{"compound": "InAu2LaBa", "space_group": "P6/mmm", "method": "ML-r²SCAN", "R at λ = 450 nm [%]": 45.3}
{"compound": "Al4RuYGe2", "space_group": "R-3m", "method": "ML-r²SCAN", "R at λ = 450 nm [%]": 46.4}
{"compound": "Hf7Mg2Ti2CN9", "space_group": "P3m1", "method": "ML-r²SCAN", "R at λ = 450 nm [%]": 34.6}
{"compound": "RhScCa2", "space_group": "Pnma", "method": "ML-r²SCAN", "R at λ = 450 nm [%]": 47.1}